Surrogate-model predictions

| Crystal | System | Functional | Remark | Transition level below conduction band (+3/+2) [eV] |
|---|---|---|---|---|
| 4H-SiC | Nb-on-Si substitution with an extra Cr atom between lattice sites as its nearest neighbour | surrogate HSE06 | shallow levels aren't counted | 2.86 |